Machine-learning estimates, not calculations

compound	theory	remark	interfacial work of separation [J/m^2]
WB (001) [I41/amd] on top of SrMg2As2 (0001) [P-3m1]	ML-predicted r²SCAN+rVV10	this method failed a lab check: work of separation	1.3
VTc (111) [Pm-3m] on top of Sr3GaN3 (0001) [P63/m]	ML-predicted r²SCAN+rVV10	this method failed a lab check: work of separation	3.34